A fitted model's guesses for materials that may not exist.

Ca2BiMo3N4 [Cmcm] by ML-r2SCAN+rVV10 → Im ε_inter at ħω = 5 eV 8.1
VPdZn5 [P4/mmm] by ML-r2SCAN → Im ε_inter at ħω = 5 eV 8.2
BaLaCrRuO6 [P2] by ML-r2SCAN → maximum on-site magnetic moment 2.3 μB
Sc2ZrO5 [P31m] by ML-r2SCAN + spin-orbit coupling → band gap Eg including spin-orbit coupling (r2SCAN) 4.4 eV
CoPt2Sn4 [R-3m] by ML-r2SCAN → λ_dip (reflectance) 597 nm
Ca3PdSN2 [P63/mmc] by ML-r2SCAN → magnetization M 0.00 μ_B/atom
HfCoCuGa [F-43m] by ML-r2SCAN → ratio of absorption cross-section to particle volume for a small sphere suspended in water at wavelengths of 700 to 1350 nm 5.2 μm²/μm³
Cs2Ca3Si6O16 [P-1] by ML-r2SCAN → estimated volume deformation potential of the minimum direct band gap -4.3 eV
KLi6SbO6 [R-3m] by ML-r2SCAN → phonon free energy at 600 K -15 meV atom⁻¹
RuGeAs2 [Pm] by ML-r2SCAN+rVV10 → mean atomic volume 18 Å^3/atom
KGdAuSe3 [Cmcm] by ML-r2SCAN+rVV10 → atomisation energy per atom 4.2 eV/atom
Fr2SeF4 [Fmmm] by ML-r2SCAN+rVV10 → atomisation energy per atom 3.5 eV/atom